Surrogate-model predictions

Task: estimate the ML-r2SCAN+rVV10 result for trigonal MgBe2N2(10-11) grown on rhombohedral Sr2NBr(0001).
Answer: work of separation (WoS) 0.27 J/m²

Task: estimate the ML-r2SCAN+rVV10 result for β-ZrMo2O8(11-1) grown on rhombohedral RbErO2(0001).
Answer: work of separation (WoS) 0.57 J/m²